compound; symmetry; functional; remark; result
glassy SiAlON (23.9 at.% Si, 15.9 at.% Al, 37.3 at.% O and 22.9 at.% N); -; ML-HSE06; a learned potential made the glass; predicted gap with tail states 4.47 eV
Mg₂InGaNi₂Po₄Te₄ (001); P1, triclinic; ML-r²SCAN; -; surface energy 0.26 J/m2
BaLaCuO₂(AlO₃); P4bm, tetragonal; ML-r2SCAN, quasi-harmonic to first order; -; mean linear thermal expansion at 300 K by r2SCAN 11.6 10⁻⁶/K
K2CoCl4; P21/c; ML-r2SCAN+U; -; mean electron effective mass 42 m_e